All values below are estimates from a machine-learned model of what the named method would give, not calculations or measurements. Some random noise has been added.

Our ML-HSE06 estimate of the total association energy (energy released when the vacancy and all dopants come together, all species neutral) for a vacancy whose nearest neighbours include three Ge and one Mg in diamond cubic Si (Fd-3m) is about 4.33 eV.
ML-HSE06 puts the sequential binding energy (energy with which the preformed neutral cluster holds one further neutral interstitial) for the Zr_i defect added to a monovacancy with one S substituted in its first shell in silicon at about 3.0 eV.
Method: ML-HSE06; property: binding energy (positive if they attract) (between neutral defects); structure: Ca on Si's site next to P on Si's site in diamond cubic Si (Fd-3m); value: 2.1 eV.
For the complex binding energy for neutral defects (positive if bound) of the In–S complex (In_Si–S_i) in zinc-blende Si0.5Ge0.5 (F-43m, no. 216, modeled as an ordered alloy), ML-HSE06 yields 0.45 eV.
For Hf on Ge's site next to In on Si's site in zinc-blende SiGe (F-43m, an ordered alloy), ML-HSE06 gives the binding energy (positive if they attract) (between neutral defects) as about -0.5 eV.
The value we adopt for the ML-HSE06 attachment energy (one extra neutral interstitial joining a neutral cluster, positive if bound) of the complex formed when the Mn_i defect joins the B3V complex in diamond cubic Si (Fd-3m) is 3.3 eV.
For a niobium-vacancy complex in α-germanium, the association energy (energy cost of separating the pair) for neutral defects at the ML-HSE06 level of theory is 2.1 eV.
Question: For a missing Ge atom paired with the W interstitial in zinc blende GeSi (alloy in an ordered configuration), what is the binding energy Eb (energy cost of separating the pair) for neutral defects in ML-HSE06? Answer: about 2.6 eV.
The table lists the ML-HSE06 vacancy-dopant cluster binding energy (amount by which the neutral cluster lies below all its isolated neutral parts) for a vacancy with one N and three Ga on neighbouring lattice sites in α-germanium as 3.1 eV.
ML-HSE06 binding energy (positive if they attract) (between neutral defects) for W at a substitutional site next to Ni at an interstitial site in Si: about 2.77 eV.
